{"formula": "trigonal Pb2Sb3O9Br", "sg": "P-3", "case": "(0001) facet, from the bulk band edges", "xc": "ML-r2SCAN meta-GGA", "valence band maximum below the vacuum level [eV]": 7.0}
{"formula": "monoclinic SrNdGaO4", "sg": "P2_1/c", "case": "(010) facet, from the bulk band edges", "xc": "ML-r2SCAN meta-GGA", "remark": "4f levels left out", "valence band maximum below the vacuum level [eV]": 5.9}
{"formula": "trigonal Zn8Ga2O11", "sg": "P-3m1", "case": "(10-10) facet, from the bulk band edges", "xc": "ML-HSE06 hybrid DFT", "valence band maximum below the vacuum level [eV]": 7.2}
{"formula": "trigonal SrLu2Hf4S12", "sg": "P-31m", "case": "(10-10) facet, from the bulk band edges", "xc": "ML-r2SCAN+rVV10", "valence band maximum below the vacuum level [eV]": 6.0}
{"formula": "trigonal BaSnTeO6", "sg": "P312", "case": "(11-20) facet, from the bulk band edges", "xc": "ML-r2SCAN meta-GGA", "valence band maximum below the vacuum level [eV]": 7.7}
{"formula": "BaO", "sg": "Pbcm", "case": "(201) surface, from the bulk band edges", "xc": "ML-r2SCAN+rVV10", "valence band maximum below the vacuum level [eV]": 3.2}
{"formula": "orthorhombic Fr2ZnBr4", "sg": "Pnma", "case": "(011) facet, from the bulk band edges", "xc": "ML-HSE06 hybrid DFT", "valence band maximum below the vacuum level [eV]": 6.9}
{"formula": "monoclinic LaEr3S6", "sg": "P2_1/m", "case": "(001) facet, from the bulk band edges", "xc": "ML-HSE06 hybrid DFT", "remark": "4f levels left out", "valence band maximum below the vacuum level [eV]": 5.5}
{"formula": "rhombohedral SrSi2S5", "sg": "R-3c", "case": "(11-20) facet, from the bulk band edges", "xc": "ML-HSE06 hybrid DFT", "valence band maximum below the vacuum level [eV]": 7.1}
{"formula": "KRb2Au3Cl12", "sg": "P2/c", "case": "(100) surface, from the bulk band edges", "xc": "ML-r2SCAN+rVV10", "valence band maximum below the vacuum level [eV]": 6.9}
{"formula": "rhombohedral Mg3ZnIn2N2O4", "sg": "R-3", "case": "(21-34) facet, from the bulk band edges", "xc": "ML-HSE06 hybrid DFT", "valence band maximum below the vacuum level [eV]": 5.2}
{"formula": "cubic Ba3Ca5In2O11", "sg": "F-43m", "case": "(100) facet, from the bulk band edges", "xc": "ML-r2SCAN meta-GGA", "valence band maximum below the vacuum level [eV]": 3.9}